Output of a DFT surrogate for materials that may not exist:

Task: estimate the ML-RPBE result for the (081) surface plane of YMgB (Cmcm).
Answer: DFT (RPBE) adsorption energy for H* -0.71 eV

Task: estimate the ML-r2SCAN+rVV10 result for Fddd TiSi2(111) on Fm-3m ZrB12(100) (remark: this method failed a lab check).
Answer: ideal work of separation 2.77 J m⁻²

Task: estimate the ML-r²SCAN result for (Gd,Te)O_x-inserted amorphous SiO2/HfO2 (inserted cations: 50% Gd, 50% Te) (remark: a learned potential made the glass; this method failed a lab check; the HfO2 is largely crystalline).
Answer: threshold voltage shift -0.532 V

Task: estimate the ML-r²SCAN result for Pt3Ge2 (Cmcm).
Answer: predicted electronic band gap 0.00 eV

Task: estimate the ML model of the study of adsorption in HSE06+D4 (starting from r2SCAN's structures) result for the (001) surface plane of CaNiGeO4 (P4_122).
Answer: ΔE_O* (HSE06+D4) 2.73 eV

Task: estimate the ML-HSE06 + SOC result for the Al0.6875Ga0.3125As0.6875P0.3125/GaAs1−xPx (x = 0.625) heterojunction on a (110) GaAs substrate (remark: this method failed a lab check).
Answer: valence-band offset (Al0.6875Ga0.3125As0.6875P0.3125 minus GaAs0.375P0.625) -0.30 eV

Q: What does ML-r2SCAN with HSE06 band edges give for Dy on K's site in K3BSb2 (P21/m) (in the growth that favours it most) (remark: further charges may be stable)?
A: The formation energy for E_F in the middle of the band gap is 2.77 eV.

Task: estimate the ML-r2SCAN with HSE06 band edges result for the Bi_Mn defect in CdMn2S3 (Cc) (remark: further charges may be stable).
Answer: trap level E_t − E_v (0/1-) 2.29 eV

Q: What does ML-HSE06 + SOC give for the ZnS1−xSex (x = 0.6875)/ZnSe heterojunction on a (001) Si substrate (remark: this method failed a lab check)?
A: The conduction-band offset (ZnSe minus ZnS0.3125Se0.6875) is 0.00 eV.

Task: estimate the ML-r²SCAN result for the (101) surface of V2CrCo (P4/mmm).
Answer: vacuum work function 3.90 eV

Task: estimate the ML-r²SCAN result for Cs2Sc4Zn2AgMoO13 (P1).
Answer: predicted electronic band gap 0.70 eV

Task: estimate the ML-r2SCAN+rVV10 result for C4H2N5O6Rb (Pc).
Answer: predicted electronic band gap 2.57 eV